Estimated by a model fitted to DFT

[ML-HSE06] cubic Y2O3, defect pair of a niobium atom occupying an yttrium lattice site and the oxygen self-interstitial (Nb_Y–O_i): binding energy (positive if they attract) (Nb_Y(+1) + O_i(-2) → Nb_Y–O_i(-1)) = 0.92 eV